Task: estimate the ML-r2SCAN meta-GGA result for Ba3MgPtO6 [R-3c, rhombohedral].
Answer: average elastic wave velocity vm 2.99 km/s

Q: What does ML-r2SCAN+U give for AmZn2C3O12 [Cmmm, orthorhombic]?
A: The formation energy with SOC is -1.74 eV atom⁻¹.

Task: estimate the ML-r2SCAN+rVV10 result for the SrSi6N8(110)/K2PtS2(011) interface.
Answer: closest atomic contact across the interface 2.28 angstrom

Q: What does ML-r2SCAN + SOC give for KScGeS3 [P21/m, monoclinic]?
A: The linear spin-splitting coefficient for holes is 0.0000 eV Å.

Q: What does ML-r2SCAN meta-GGA give for Se2Pd2Y [P4/mbm, tetragonal]?
A: The ρ_calc is 7.62 g/cm³.

Q: What does ML-r2SCAN and HSE06 give for KTiSe2S7 [C2, monoclinic]?
A: The index of refraction (n) is 2.37.

Task: estimate the ML-r2SCAN meta-GGA result for Sr2Pt3AuTe4 [P-4m2, tetragonal].
Answer: imaginary part of the interband dielectric function at 2 eV 12.1

Q: What does ML-r2SCAN+rVV10 give for Rh(111) on V2C(110) (ζ-Fe2N structure) (remark: this method failed a lab check)?
A: The work of adhesion (lesser of the work of separation and twice the metal surface energy) is 4.97 J/m^2.